These calculated values have been blurred a little, so none is exact

[approximate DFT-HSE06] monoclinic ZrO2, migration of the carbon interstitial, -2 charge state: migration barrier (within the (1 0 0) plane) = 1.47 eV
[approximate DFT-HSE06] C (space group Fd-3m), As on C's site: transition level below conduction band (+1/0) = 0.16 eV
[approximate DFT-HSE06] alpha-Al2O3 (space group R-3c), fluorine-on-oxygen substitution complexed with a carbon-on-oxygen substitution (remark: C_O–F_O(+7) has rearranged away from the named sites; C_O–F_O(+7) may not be converged; C_O–F_O(+5) may not be converged; the host may rearrange around C_O–F_O(+5)): transition level above valence band (+7/+5) = 0.59 eV
[approximate DFT-HSE06] tungstenite (WS2) (space group P63/mmc), rhenium-on-tungsten substitution complexed with a chlorine-on-sulfur substitution (remark: the donor level of Re_W is probably too deep): binding energy (positive if they attract) (Fermi level at the valence band's top) = -0.58 eV